K4CrO5 (I4) by ML-r2SCAN -> shear modulus 13.7 GPa
Se<sub>0.88</sub>Te<sub>0.07</sub>Si<sub>0.05</sub> glass by ML-r²SCAN+rVV10 (remark: a learned potential made the glass) -> density 4.20 g/cm³
triclinic SrMnTi(TaO<sub>4</sub>)<sub>3</sub> (P-1) by ML-r²SCAN+U -> estimated band gap 1.57 eV
orthorhombic Zr<sub>3</sub>GaN (Cmcm), (010)-oriented surface by ML-r²SCAN+rVV10 -> work function 4.32 eV
B<sub>0.46</sub>Se<sub>0.42</sub>S<sub>0.12</sub> glass by ML-r²SCAN with HSE06's shift (remark: a learned potential made the glass; this method failed a lab check) -> estimated Tauc gap 2.62 eV
Pd(NO3)2 (P21/c), Rh on Pd's site by ML-DD-RSH-CAM (remark: further charges may be stable) -> transition level above valence band (+1/0) 2.27 eV
orthorhombic PbGa<sub>2</sub>O<sub>5</sub> (Pnma), (011)-oriented surface by ML-r2SCAN -> surface energy 0.80 J/m2
Y<sub>0.57</sub>Si<sub>0.31</sub>Al<sub>0.12</sub>O<sub>1.66</sub> glass by ML-r2SCAN (remark: a learned potential made the glass) -> estimated gap with tail states 4.50 eV
FeCuSrO3 (No. 6), 300 K by ML-r²SCAN+U -> isotopically pure lattice thermal conductivity 3.9 W/(m K)
orthorhombic TaRh<sub>2</sub> (Immm), (051)-oriented surface by ML-r2SCAN -> work function 4.66 eV
Hf<sub>4</sub>CuSi<sub>4</sub>/AlGaN<sub>2</sub>(0001) interface by ML-r²SCAN with HSE06 band edges (remark: this method failed a lab check) -> electron barrier 1.06 eV
triclinic C<sub>14</sub>H<sub>26</sub>O<sub>4</sub> (P-1) by ML-r²SCAN+rVV10 -> electron effective mass 4.8 m_e